Estimated by a model fitted to DFT

Crystal; Space group; System; Theory; Remark; Result
4H-carborundum; -; Na atom occupying a Si lattice site paired with a Ge atom occupying a Si lattice site; surrogate HSE; shallow levels aren't counted; acceptor ionization energy (0/-1) 0.85 eV
wurtzite aluminium nitride; -; C at an interstitial site paired with a Si atom occupying an Al lattice site; surrogate HSE; shallow levels aren't counted; (+2/+1) thermodynamic transition level above the valence band edge 1.6 eV
baddeleyite (zirconium oxide); -; C at an interstitial site paired with a Mn atom occupying a Zr lattice site; surrogate HSE; shallow levels aren't counted; (-2/-3) thermodynamic transition level above the valence band edge 4.12 eV
calcium difluoride; Fm-3m; Y atom occupying a Ca lattice site paired with a P atom occupying a F lattice site; ML-estimated HSE; shallow levels aren't counted; (+3/+2) thermodynamic transition level above the valence band edge 3.05 eV
alpha-quartz GeO2; P3121; Mg on Ge's site next to interstitial Li; ML-predicted HSE; shallow levels aren't counted; (+2/+1) thermodynamic transition level above the valence band edge 0.24 eV
monoclinic HfO2; P21/c; Se on O's site next to interstitial H; surrogate HSE; shallow levels aren't counted; (+3/+1) thermodynamic transition level above the valence band edge 1.64 eV
anatase TiO2; I41/amd; N on O's site next to Zr on Ti's site; estimated HSE; shallow levels aren't counted; (+7/+5) thermodynamic transition level above the valence band edge 1.39 eV
zinc-blende gallium(III) phosphide; -; Ga vacancy paired with a C atom occupying a P lattice site; ML-predicted HSE; shallow levels aren't counted; acceptor ionization energy (0/-1) 0.84 eV
zinc telluride; F-43m; F atom occupying a Te lattice site paired with a C atom occupying a Te lattice site; estimated HSE; shallow levels aren't counted; (-1/-3) thermodynamic transition level above the valence band edge 2.01 eV
HfSiO4; I41/amd; Br on O's site next to interstitial N; ML-predicted HSE; shallow levels aren't counted; (+4/+3) thermodynamic transition level above the valence band edge 0.76 eV
Si2N2O; Cmc21; Zn on Si's site next to a vacancy of Si; surrogate HSE; shallow levels aren't counted; (-5/-6) thermodynamic transition level above the valence band edge 5.22 eV
β-gallia; -; Li at an interstitial site paired with a Nb atom occupying a Ga lattice site; surrogate HSE; shallow levels aren't counted; (+3/+2) thermodynamic transition level above the valence band edge 2.46 eV
β-trisilicon tetranitride; -; N interstitial paired with a Lu atom occupying a Si lattice site; ML-HSE; shallow levels aren't counted; acceptor ionization energy (0/-1) 2.36 eV
diamond cubic elemental silicon; -; substitutional Y impurity paired with a substitutional S impurity; ML-predicted HSE; shallow levels aren't counted; (+1/0) thermodynamic transition level above the valence band edge 0.93 eV
cubic indium(III) phosphide; F-43m; Re atom occupying an In lattice site paired with a F atom occupying a P lattice site; ML-predicted HSE; shallow levels aren't counted; (+1/0) thermodynamic transition level above the valence band edge 0.96 eV
theta-Al2O3; C2/m; vacancy of Al next to interstitial Fe; ML-estimated HSE; shallow levels aren't counted; (+1/0) thermodynamic transition level above the valence band edge 1.24 eV
bixbyite indium sesquioxide; Ia-3; Mn at an interstitial site paired with F at an interstitial site; surrogate HSE; shallow levels aren't counted; (+3/+2) thermodynamic transition level above the valence band edge 0.73 eV
h-BN; P63/mmc; I on N's site next to I on N's site; surrogate HSE; shallow levels aren't counted; (+1/0) thermodynamic transition level above the valence band edge 3.57 eV
antiferrodistortive strontium titanium oxide; -; Ti vacancy paired with a Sn atom occupying a Sr lattice site; ML-predicted HSE; shallow levels aren't counted; (-2/-4) thermodynamic transition level above the valence band edge 2.87 eV
2H-molybdenum(IV) sulfide; P63/mmc; Cl at an interstitial site paired with an Ag atom occupying a Mo lattice site; surrogate HSE; shallow levels aren't counted; acceptor ionization energy (0/-1) 0.54 eV
InGaZnO4; P2/m; Ca on In's site next to a vacancy of In, an ordered alloy; ML-HSE; shallow levels aren't counted; acceptor ionization energy (0/-1) 1.2 eV
CuAu-I ordered As2GaIn; -; N at an interstitial site paired with an In vacancy, atomically ordered alloy; ML-predicted HSE; shallow levels aren't counted; acceptor ionization energy (0/-1) 0.37 eV
sphalerite-type cadmium(II) telluride; -; Cl at an interstitial site paired with a Fe atom occupying a Cd lattice site; ML-estimated HSE; shallow levels aren't counted; (+1/0) thermodynamic transition level above the valence band edge 0.6 eV
rhombohedral LaAlO3; R-3c; Cl on O's site next to In on Al's site; ML-estimated HSE; shallow levels aren't counted; (+2/+1) thermodynamic transition level above the valence band edge 0.17 eV